{"compound": "ZnPdScO4", "space_group": "C2/c, monoclinic", "method": "ML-r2SCAN", "first-moment Debye temperature [K]": 657}
{"compound": "Ge6As3TeSe2", "space_group": "C2/m, monoclinic", "method": "ML-r2SCAN", "ε″ (interband, 0.5 eV)": 24}
{"compound": "P63/mmc YCuO2(11-22)/R-3c AlF3(01-12) interface", "method": "ML-r2SCAN+rVV10", "shortest nearest-neighbor distance across the interface [Å]": 1.8}
{"compound": "Ag3NbSe2S2", "space_group": "Cmm2, orthorhombic", "method": "ML-r2SCAN+rVV10", "average phonon frequency ⟨ω⟩ [1/cm]": 165}
{"compound": "In16Sn9Ge4N3", "space_group": "Fm-3m", "method": "ML-r2SCAN", "cohesive energy [eV atom⁻¹]": 3.0}
{"compound": "Ba2MgUSe6", "space_group": "Fm-3m", "method": "ML-r2SCAN shifted to the HSE06 gap + spin-orbit coupling", "E_onset (direct absorption, α = 1/μm) [eV]": 1.3}
{"compound": "BiAgSeO", "space_group": "R3m", "method": "ML-r2SCAN+rVV10", "effective mass of electrons in the (001) plane [mₑ]": 0.22}
{"compound": "La9Mg2In", "space_group": "P4/mmm, tetragonal", "method": "ML-r2SCAN", "largest principal plasma frequency [eV]": 3.0}